Estimates, from a fitted model

# ML-estimated band gap [eV]; ML-estimated thermal conductivity [W/mK]
BeMgSi2As4: 1.82 16.2
CaBe2O3: 7.32 8.6
PbMoS4: 1.69 1.54
Ba1.6Ca0.4MnReO6: 0.87 2.15
Sm10S12.6Se1.4O: 2.58 1.41
Ni0.97Al0.03O: 3.84 20.7
V4PrCsO12: 2.50 1.94
Ni0.98Co0.02GaO2: 2.19 17.1